- BaSr3C8O16 (space group R3), at 300 K: ML-r2SCAN lattice thermal conductivity in 100 nm grains 0.85 W/(m K)
- Ba7Ga2Ag28GeS22 (space group Cmcm), at 300 K: ML-r2SCAN lattice thermal conductivity in 100 nm grains 0.422 W/(m K)
- Dy₂O₂SiN₂ (space group P3̄m1, #164), at 300 kelvin: ML-r2SCAN lattice thermal conductivity in 100 nm grains 4.8 W/(m K)
- SnBa₂S₄ (space group P2₁/m, #11), at 300 kelvin: ML-r2SCAN+rVV10 lattice thermal conductivity in 100 nm grains 0.60 W/(m K)
- La₃Cd₃Sb₃Mo₄S₁₃ (space group R3̄m, #166), at 300 kelvin: ML-r2SCAN+rVV10 lattice thermal conductivity in 100 nm grains 1.32 W/(m K)
- La₄N₂Se₃ (space group C2/c, #15), at 300 kelvin: ML-r2SCAN+rVV10 lattice thermal conductivity in 100 nm grains 1.74 W/(m K)
- AlZn₂AsN₄ (space group I4̄, #82), at 300 kelvin: ML-r2SCAN lattice thermal conductivity in 100 nm grains 14.4 W/(m K)
- EuVO₄ (europium vanadate) (space group C2/c, #15), at 300 kelvin: ML-r2SCAN lattice thermal conductivity in 100 nm grains 3.52 W/(m K)
- Ti₂PoO₆ (space group P1̄, #2), at 300 kelvin: ML-r2SCAN lattice thermal conductivity in 100 nm grains 2.34 W/(m K)
- NbMnVO6 (space group P-31c), at 300 K: ML-r2SCAN+U lattice thermal conductivity in 100 nm grains 2.82 W/(m K)
- ZnCo2O4 (space group Fd-3m), at 300 K: ML-r2SCAN lattice thermal conductivity in 100 nm grains 23.3 W/(m K)
- CuCeLiS₃ (space group P2₁/m, #11), at 300 kelvin: ML-r2SCAN+rVV10 lattice thermal conductivity in 100 nm grains 1.82 W/(m K)
- VSc₃BSbO₉ (space group P1̄, #2), at 300 kelvin: ML-r2SCAN lattice thermal conductivity in 100 nm grains 3.42 W/(m K)
- SrAs₂O₆ (space group Pnma, #62), at 300 kelvin: ML-r2SCAN lattice thermal conductivity in 100 nm grains 4.8 W/(m K)
- Mg4H3PbF7 (space group P4/mnc), at 300 K: ML-r2SCAN lattice thermal conductivity in 100 nm grains 2.84 W/(m K)
- PtZrGeO₆ (space group P3̄1c, #163), at 300 kelvin: ML-r2SCAN+U lattice thermal conductivity in 100 nm grains 9.2 W/(m K)
- Ga5As3Se3 (space group Pmm2), at 300 K: ML-r2SCAN+rVV10 lattice thermal conductivity in 100 nm grains 5.3 W/(m K)
- ZnGeF₆ (zinc hexafluorogermanate) (space group R3̄, #148), at 300 kelvin: ML-r2SCAN lattice thermal conductivity in 100 nm grains 4.23 W/(m K)
- ordered BeSe₀.₅S₀.₅ (space group Pmmn, #59), at 300 kelvin: ML-r2SCAN+rVV10 lattice thermal conductivity in 100 nm grains 17.9 W/(m K)
- Ac₄N₂S₃ (space group C2/m, #12), at 300 kelvin: ML-r2SCAN+rVV10 lattice thermal conductivity in 100 nm grains 3.39 W/(m K)
- FrTaOS2 (space group P21/m), at 300 K: ML-r2SCAN+rVV10 lattice thermal conductivity in 100 nm grains 1.34 W/(m K)
- BaAs (space group P6̄2m, #189), at 300 kelvin: ML-r2SCAN+rVV10 lattice thermal conductivity in 100 nm grains 1.67 W/(m K)
- AlCo₄CuSe₈ (space group F4̄3m, #216), at 300 kelvin: ML-r2SCAN lattice thermal conductivity in 100 nm grains 5.5 W/(m K)
- VSnSbO₆ (space group P4₂nm, #102), at 300 kelvin: ML-r2SCAN+U lattice thermal conductivity in 100 nm grains 12.0 W/(m K)